Estimated by a model fitted to DFT

## trigonal CaIr2P2(10-10)/monoclinic HgCdO2(11-1) junction
ML-r2SCAN+rVV10 results
interfacial work of separation: 1.5 J/m²

## P6422 TaSi2(0001) on I4/m Nb4N5(100)
ML-r2SCAN+rVV10 results
interfacial work of separation: 2.6 J/m²

## Pm-3m HoTl(111) on Pm-3m HfRu(111)
ML-r2SCAN+rVV10 results
interfacial work of separation: 3.49 J/m²

## hexagonal LiPd(10-11)/hexagonal NbB2(10-11) junction
ML-r2SCAN+rVV10 results
interfacial work of separation: 2.53 J/m²